Surrogate-model predictions

| Crystal | Space group | Case | Method | Remark | (0/-) CTL below the CBM [eV] |
|---|---|---|---|---|---|
| α-quartz SiO₂ | P3₂21, trigonal | Cu–H complex (Cu(Si)–Hᵢ) | ML-predicted hybrid DFT (HSE06) | shallow levels aren't counted | 5.52 |